{"compound": "B2CrO6", "space_group": "C2/c, no. 15", "system": "(1 1 0) surface plane", "method": "an ML model of the study of adsorption in HSE06+D4 (starting from r2SCAN's structures)", "adsorption energy of OH by HSE06+D4 [eV]": 2.3}
{"compound": "PdS3", "space_group": "P-3m1", "system": "(0001) surface", "method": "ML-RPBE", "adsorption energy of C by RPBE [eV]": 4.4}
{"compound": "ZrTiCo6", "space_group": "Fm-3m, no. 225", "system": "(3 3 1) surface plane", "method": "ML-RPBE", "adsorption energy of N2 by RPBE [eV]": -1.3}
{"compound": "MgTa2O6", "space_group": "Pm-3, no. 200", "system": "(2 2 1) surface plane", "method": "an ML model of the study of adsorption in HSE06 (starting from r2SCAN's structures)", "adsorption energy of F by HSE06 [eV]": 0.8}
{"compound": "CoBa", "space_group": "Pnma, no. 62", "system": "(2 1 0) surface plane", "method": "ML-BEEF-vdW, on RPBE's structures", "adsorption energy of Cl by BEEF-vdW [eV]": -2.7}
{"compound": "CdLaInO4", "space_group": "Pca21, no. 29", "system": "(0 1 0) surface plane", "method": "an ML model of the study of adsorption in HSE06+D4 (starting from r2SCAN's structures)", "adsorption energy of F by HSE06+D4 [eV]": 1.1}
{"compound": "V8Cr", "space_group": "I4/mmm, no. 139", "system": "(3 0 1) surface plane", "method": "ML-r2SCAN", "adsorption energy of H by r2SCAN [eV]": -1.1}
{"compound": "Ca4Rh6O13", "space_group": "I-43m", "system": "(310) surface", "method": "ML-r2SCAN", "adsorption energy of O by r2SCAN [eV]": 0.4}
{"compound": "RhAl2", "space_group": "I4/mcm, no. 140", "system": "(3 1 0) surface plane", "method": "ML-RPBE", "adsorption energy of OH by RPBE [eV]": -1.2}
{"compound": "Co3Si4NiRh8", "space_group": "I4/mcm, no. 140", "system": "(1 0 1) surface plane", "method": "ML-r2SCAN", "adsorption energy of H2O by r2SCAN [eV]": -0.6}
{"compound": "Ti9Fe13Si4Te22", "space_group": "P-31c, no. 163", "system": "(2-1-12) surface plane", "method": "ML-RPBE", "adsorption energy of O by RPBE [eV]": -1.1}
{"compound": "GaY3As4", "space_group": "I-42m", "system": "(102) surface", "method": "an ML model of the study of adsorption in HSE06 (starting from r2SCAN's structures)", "adsorption energy of OH by HSE06 [eV]": -1.0}
{"compound": "Ba3SiO4", "space_group": "I4/mcm, no. 140", "system": "(0 0 1) surface plane", "method": "ML-RPBE", "adsorption energy of O by RPBE [eV]": -1.2}
{"compound": "La2AsO2", "space_group": "I4/mmm, no. 139", "system": "(1 0 3) surface plane", "method": "ML-r2SCAN", "adsorption energy of O by r2SCAN [eV]": -0.5}
{"compound": "CuNi7Sn10", "space_group": "P-3m1, no. 164", "system": "(0001) surface plane", "method": "ML-RPBE", "adsorption energy of OH by RPBE [eV]": 0.2}
{"compound": "CuOSe", "space_group": "Pbcn, no. 60", "system": "(1 0 0) surface plane", "method": "ML-RPBE", "adsorption energy of CO by RPBE [eV]": -0.2}
{"compound": "LaNiAl", "space_group": "P-62m, no. 189", "system": "(21-31) surface plane", "method": "ML-RPBE", "adsorption energy of H by RPBE [eV]": -0.6}
{"compound": "Hf8LaC3N4", "space_group": "R-3m, no. 166", "system": "(02-21) surface plane", "method": "an ML model of the study of adsorption in HSE06 (starting from r2SCAN's structures)", "adsorption energy of H by HSE06 [eV]": -1.1}
{"compound": "Fe4GaZn3", "space_group": "Pmmm", "system": "(001) surface", "method": "ML-RPBE", "adsorption energy of O by RPBE [eV]": -0.2}
{"compound": "Ge2MgNiS4", "space_group": "Pmn21, no. 31", "system": "(0 1 0) surface plane", "method": "an ML model of the study of adsorption in HSE06 (starting from r2SCAN's structures)", "adsorption energy of N by HSE06 [eV]": 2.0}
{"compound": "MoMn5C3", "space_group": "Cm", "system": "(221) surface", "method": "ML-BEEF-vdW, on RPBE's structures", "adsorption energy of OH by BEEF-vdW [eV]": -0.9}
{"compound": "Lu3Np2Te6S9", "space_group": "P21/m, no. 11", "system": "(0 0 1) surface plane", "method": "an ML model of the study of adsorption in HSE06+D4 (starting from r2SCAN+rVV10's structures)", "adsorption energy of CO by HSE06+D4 [eV]": -0.2}
{"compound": "CoNiGa2", "space_group": "P-3c1", "system": "(10-10) surface", "method": "an ML model of the study of adsorption in HSE06+D4 (starting from r2SCAN's structures)", "adsorption energy of CO by HSE06+D4 [eV]": -1.8}
{"compound": "Mn2InC", "space_group": "P63/mmc, no. 194", "system": "(10-12) surface plane", "method": "ML-RPBE", "adsorption energy of H by RPBE [eV]": -0.4}
{"compound": "Zr4B3", "space_group": "C2/c, no. 15", "system": "(1 1 2) surface plane", "method": "ML-RPBE", "adsorption energy of H by RPBE [eV]": -1.1}
{"compound": "Ir3Ru6Ge2Sb", "space_group": "P-3m1, no. 164", "system": "(11-20) surface plane", "method": "an ML model of the study of adsorption in HSE06+D4 (starting from r2SCAN's structures)", "adsorption energy of O by HSE06+D4 [eV]": -0.1}
{"compound": "Sr2Ir3Ge5", "space_group": "C2/c", "system": "(010) surface", "method": "an ML model of the study of adsorption in HSE06 (starting from r2SCAN's structures)", "adsorption energy of H by HSE06 [eV]": -0.5}
{"compound": "YRhGe2", "space_group": "R-3m", "system": "(01-15) surface", "method": "an ML model of the study of adsorption in HSE06 (starting from r2SCAN's structures)", "adsorption energy of H by HSE06 [eV]": -0.4}
{"compound": "Cd2SnSiN4", "space_group": "Pc", "system": "(010) surface", "method": "ML-RPBE", "adsorption energy of O by RPBE [eV]": 1.9}
{"compound": "BiVO4", "space_group": "P6222, no. 180", "system": "(11-21) surface plane", "method": "ML-RPBE", "adsorption energy of H by RPBE [eV]": -0.2}
{"compound": "CrWO4", "space_group": "Cmmm, no. 65", "system": "(0 1 0) surface plane", "method": "ML-r2SCAN", "adsorption energy of F by r2SCAN [eV]": -0.9}
{"compound": "V4Co3", "space_group": "R-3m, no. 166", "system": "(10-17) surface plane", "method": "ML-RPBE", "adsorption energy of CO by RPBE [eV]": -2.1}